Surrogate-model predictions

Nb4AlC3(0001) [P63/mmc] on top of Ta(100) [Im-3m] / ML-estimated r²SCAN+rVV10 / work of separation 4.11 J/m²
β-gallia-structured Ga2O3(010) covered by Mg(0001) / ML-estimated r²SCAN+rVV10 (remark: this method failed a lab check: a work of adhesion's change between two substrates) / work of separation 2.5 J/m²
BaZnF4(010) [Cmc21] on top of LaLuO3(001) [Pnma] / ML-estimated r²SCAN+rVV10 / work of separation 1.05 J/m²
P4/mmm MnPt(110) on Fm-3m Rh(100) / ML-estimated r²SCAN+rVV10 / work of separation 4.55 J/m²